Surrogate-model predictions (not calculations).

Within ML-r2SCAN+U and HSE06, Ca2Ti2Mn4H2O15 in #7 is found to have a max. e31,f (clamped film) of 0.52 C/m2.

Within ML-r2SCAN and PBEsol+U, GdZr4O9 in #1 is found to have a max. e31,f (clamped film) of 1.74 C/m2.

Ra15Ho12Lu8O45 in #155 was studied in ML-r²SCAN, where its max. e31,f (clamped film) equals 0.163 C/m2.

HfMo2O8 in Cm was studied in ML-r²SCAN, where its max. e31,f (clamped film) equals 0.48 C/m2.

Within ML-r2SCAN+rVV10 and PBEsol+U, Tl3TaSeS3 in #160 is found to have a max. e31,f (clamped film) of 0.37 C/m2.

Within ML-r²SCAN, ordered Ba1.5Sr0.5CaSi2O7 in #1 is found to have a max. e31,f (clamped film) of 0.237 C/m2.

Na3TaF8 in P63mc was studied in ML-r²SCAN, where its max. e31,f (clamped film) equals 0.273 C/m2.

Within ML-r2SCAN+rVV10 and r2SCAN, ordered Mg0.8Zn0.2S in #156 is found to have a max. e31,f (clamped film) of 0.51 C/m2.

Within ML-r²SCAN, NiGeS in #29 is found to have a max. e31,f (clamped film) of 0.314 C/m2.

ordered Mg0.5Cd0.5Ga2S4 in #81 was studied in ML-r2SCAN+rVV10 and r2SCAN, where its max. e31,f (clamped film) equals 0.252 C/m2.

Mg4Se3Te in Pmn21 was studied in ML-r2SCAN+rVV10 and r2SCAN, where its max. e31,f (clamped film) equals 0.37 C/m2.

Within ML-r2SCAN+U and HSE06, SrMn2SnO6 in #146 is found to have a max. e31,f (clamped film) of 0.62 C/m2.

Within ML-PBEsol+U, ZrC in #216 is found to have a max. e31,f (clamped film) of 0.276 C/m2.

RaAlF5 in #4 was studied in ML-r²SCAN, where its max. e31,f (clamped film) equals 0.51 C/m2.

Within ML-r²SCAN, Sr2HgGe2O7 in #113 is found to have a max. e31,f (clamped film) of 0.219 C/m2.

La2(CO3)3 in #199 was studied in ML-r²SCAN, where its max. e31,f (clamped film) equals 0.131 C/m2.

Within ML-r2SCAN+U and HSE06, La3Mg12TaMnO21 in #102 is found to have a max. e31,f (clamped film) of 0.53 C/m2.

ordered Ba0.5Ca1.5Ge in #26 was studied in ML-r²SCAN, where its max. e31,f (clamped film) equals 0.349 C/m2.

Cs3P(O2)4 in I-42m was studied in ML-r²SCAN, where its max. e31,f (clamped film) equals 0.180 C/m2.

Within ML-r²SCAN, Cs6CdSe4 in #4 is found to have a max. e31,f (clamped film) of 0.255 C/m2.

InGa10Cu2TeS15 in #1 was studied in ML-r²SCAN, where its max. e31,f (clamped film) equals 0.211 C/m2.

Within ML-r²SCAN, BPSe in #198 is found to have a max. e31,f (clamped film) of 0.127 C/m2.

AgInSSe in Cc was studied in ML-r2SCAN+rVV10 and r2SCAN, where its max. e31,f (clamped film) equals 0.48 C/m2.

Within ML-r2SCAN+U and HSE06, Bi12ZnSe20 in #197 is found to have a max. e31,f (clamped film) of 0.95 C/m2.